Estimates, from a fitted model

Table. ML-estimated fusion temperature [K].
Tl2FePdSe4: 879
Te4Pt5: 1341
PdCl3: 478
LaGa4AsS10: 1191
CaClI: 1030
Cs0.9Rb1.1: 314
Gd6Fe2Rh: 1076
VSiPd: 1674